Machine-learning estimates, not calculations

Task: estimate the surrogate HSE06 result for Si on Ga's site next to interstitial Be in zinc-blende GaP in F-43m.
Answer: binding energy of the neutral pair 0.37 eV

Q: What does ML-HSE06 give for substitutional carbon on the oxygen sublattice paired with phosphorus on the hafnium site in Hf0.5Zr0.5O2 in hafnia's polar orthorhombic form, with Hf and Zr in alternate (001) planes (remark: shallow levels aren't counted)?
A: The (-3/-5) level measured from the valence band maximum is 5.36 eV.

Task: estimate the surrogate HSE06 result for the F_i-Ni_i pair in monoclinic HfO2 (remark: shallow levels aren't counted).
Answer: transition level for +1/0 relative to the VBM 2.52 eV

Task: estimate the ML-predicted HSE06 result for O occupying one C site as a nearest neighbour of the S-on-Si substitution in 4H-SiC.
Answer: defect-pair binding energy for O_C(0) + S_Si(0) → O_C–S_Si(0) 2.4 eV

Task: estimate the ML-HSE06 result for the Cd_Sn-La_Sn complex in α-SnO in P4/nmm.
Answer: binding energy at E_F = mid-gap 0.33 eV

Task: estimate the surrogate HSE06 result for Ti_Zn + V_Zn complex, q = 0 in zinc-blende ZnTe.
Answer: kinetic barrier to long-range diffusion 1.46 eV

Task: estimate the ML-predicted r2SCAN result for interstitial Cl diffusion in MgO in Fm-3m (rock-salt, charge +1).
Answer: migration enthalpy 1.47 eV

Task: estimate the ML-estimated HSE06 result for the As_Ga-K_Ga pair in ZB GaAs.
Answer: energy released by the reaction As_Ga(+1) + K_Ga(-2) → As_Ga–K_Ga(-1) 0.8 eV

Q: What does ML-predicted HSE06 give for Mn in interstitial configuration, q = +1 in InGaAs2 (ordered zinc-blende)?
A: The energy barrier for diffusion (excluding formation) is 0.46 eV.

Task: estimate the ML-estimated HSE06 result for phosphorus at a sulfur site next to a silicon atom occupying a tungsten site in 2H-WS2 (remark: shallow levels aren't counted).
Answer: thermodynamic charge transition level (-2/-3) from the valence band 1.5 eV

Task: estimate the ML-estimated HSE06 result for interstitial Mn with a single Ni atom replacing C as its nearest neighbour in diamond (remark: shallow levels aren't counted).
Answer: location of ε(0/-1) above the valence band edge 3.93 eV

Q: What does surrogate HSE06 give for a complex of substitutional Ca on the Ga sublattice and a V_Ga vacancy in β-Ga2O3 in C2/m?
A: The pair binding energy (Ca_Ga(-1) + v_Ga(-3) → Ca_Ga–v_Ga(-4)) is -0.66 eV.

Q: What does ML-estimated HSE06 give for La occupying one Al site immediately neighbouring Ag occupying one Al site in α-Al2O3 in R-3c?
A: The complex binding energy, Ag_Al(-2) + La_Al(0) → Ag_Al–La_Al(-2) is 0.29 eV.

Q: What does ML-HSE06 give for Mg on the Zn sublattice in the first coordination shell of In substituting for Zn in wurtzite ZnO?
A: The fixed-charge binding energy for In_Zn(+1) + Mg_Zn(0) → In_Zn–Mg_Zn(+1) is -0.01 eV.

Task: estimate the ML-estimated HSE06 result for the Li_Zn-Y_Zn pair in crystalline InGaZnO4, with Ga and Zn ordered in rows.
Answer: binding energy (positive if they attract) (between neutral defects) 2.9 eV

Q: What does ML-estimated HSE06 give for interstitial Fe adjacent to the Hf_Ti substitutional defect in tetragonal SrTiO3 (remark: shallow levels aren't counted)?
A: The +2/+1 charge-state transition energy above the VBM is 1.65 eV.